Learned estimates of DFT results for real and hypothetical materials (not calculations):

* Mn7CrBiO15 (P42nm, #102): ML-HSE06 electronic permittivity 6.4
* Lu3Si2As3P4O26 (I41/amd): ML-HSE06 electronic permittivity 2.8
* Ni2CaO3 (P-3m1, #164): ML-r2SCAN electronic permittivity by r2SCAN 4.9
* Ga2AlP3 (I-4m2, #119): ML-r2SCAN electronic permittivity by r2SCAN 9